Estimated by a model fitted to DFT

- CoSn(10-10) (P6/mmm) on a TiAl3(112) (I4/mmm) substrate: ML-r2SCAN+rVV10 ideal work of separation 3.16 J/m²
- NiSb2(101) (Pnnm) on a ZnCl2(110) (Pna21) substrate: ML-r2SCAN+rVV10 (remark: this method failed a lab check: work of separation) ideal work of separation 0.45 J/m²
- HfMo2(110) (Fd-3m) on a Ti3AlC2(0001) (P63/mmc) substrate: ML-r2SCAN+rVV10 ideal work of separation 3.97 J/m²
- SrHg(100) (Pm-3m) on a MgSc2S4(100) (Fd-3m) substrate: ML-r2SCAN+rVV10 (remark: this method failed a lab check: work of separation) ideal work of separation 1.44 J/m²